# Predictions of a model fitted to DFT for materials that may not exist

ErCu4Zr2 [I4/mmm] by ML-DFT-r2SCAN -> elastic constant (C12) 100 GPa
FeRh3Ca12 [R-3] by ML-r2SCAN+rVV10 -> lead of parallel spins over the best other order -6 meV per magnetic atom
TbNaGeS4 [P2_1], at a temperature of 300 K by ML-r2SCAN+rVV10 -> median lifetime (heat carriers) 6.3 ps
Ga2Mg2Sr2Ba [R3m] by ML-DFT-r2SCAN -> sunlight absorbed by an opaque piece 44.3 %